Properties predicted by machine learning for possibly hypothetical materials:

With ML-r2SCAN+rVV10, we obtain for the TaC (100) (Fm3̄m)/SrTiO₃ (100) (Pm3̄m) interface, fit 4 (remark: this method failed a lab check) a work of separation of 1.56 J/m².